Estimates, from a fitted model

compound | ML-estimated electron effective mass [m₀]
Eu<sub>0.03</sub>TePb<sub>0.97</sub>, 0.060
CdRh<sub>2</sub>S<sub>4</sub>, 0.367
MgCr2Se4, 0.486
Cd<sub>1.45</sub>Er<sub>0.03</sub>In<sub>1.07</sub>Sn<sub>0.45</sub>O<sub>4</sub>, 0.199
In<sub>1.1</sub>Cd<sub>1.45</sub>Sn<sub>0.4275</sub>Ir<sub>0.0225</sub>O<sub>4</sub> (Fd-3m), 0.199
TmBr<sub>3</sub>, 1.12
Sr<sub>4</sub>Yb<sub>6</sub>MoO<sub>16</sub>, 31.7
CMg2, 0.297
LuH<sub>2</sub>IO<sub>2</sub>, 1.12
Lu0.165Cd1.45In0.935Sn0.45O4, 0.216